Neural-network predictions for possibly hypothetical materials (not first-principles results):

ML-HSE06 + spin-orbit coupling predicts that the Ge–Si0.28125Ge0.59375Sn0.125 heterointerface, pseudomorphic on Si(001) (remark: this method failed a lab check) has an Ec(Si0.28125Ge0.59375Sn0.125) - Ec(Ge) of -0.22 eV.
ML-HSE06 + spin-orbit coupling gives InSb/In0.125Al0.4375Ga0.4375Sb on GaSb(110) (remark: this method failed a lab check) an Ec(In0.125Al0.4375Ga0.4375Sb) - Ec(InSb) of 0.49 eV.
ML-HSE06 + spin-orbit coupling predicts that the Mg0.375Zn0.625O–In0.1875Al0.5Ga0.3125N heterointerface, pseudomorphic on ZnO(10−10) (remark: this method failed a lab check) has an Ec(In0.1875Al0.5Ga0.3125N) - Ec(Mg0.375Zn0.625O) of -0.14 eV.
ML-HSE06 + spin-orbit coupling predicts that the In0.875Al0.125P–GaAs heterointerface, pseudomorphic on GaAs(001) (remark: this method failed a lab check) has an Ec(GaAs) - Ec(In0.875Al0.125P) of -0.03 eV.
ML-HSE06 + spin-orbit coupling gives the In0.0625Al0.875Ga0.0625N–Al0.875Ga0.125N heterointerface, pseudomorphic on GaN(0001) (remark: this method failed a lab check) an Ec(Al0.875Ga0.125N) - Ec(In0.0625Al0.875Ga0.0625N) of 0.24 eV.
ML-HSE06 + spin-orbit coupling gives the GaAs–Hg0.0625Mg0.9375S heterointerface, pseudomorphic on GaP(001) (remark: this method failed a lab check) an Ec(Hg0.0625Mg0.9375S) - Ec(GaAs) of -0.07 eV.
ML-HSE06 + spin-orbit coupling predicts that the GaP–In0.625Ga0.375As heterointerface, pseudomorphic on GaAs(001) (remark: this method failed a lab check) has an Ec(In0.625Ga0.375As) - Ec(GaP) of -0.51 eV.
ML-HSE06 + spin-orbit coupling predicts that the In0.5625Ga0.4375As0.875P0.125–In0.625Al0.375As heterointerface, pseudomorphic on InP(001) (remark: this method failed a lab check) has an Ec(In0.625Al0.375As) - Ec(In0.5625Ga0.4375As0.875P0.125) of 0.32 eV.